Machine-learning estimates, not calculations

When the tetragonal Cr5B3(101)/CsCl-type NdCd(100) interface is calculated with ML-r²SCAN+rVV10, the interfacial work of separation is 3.9 J m⁻².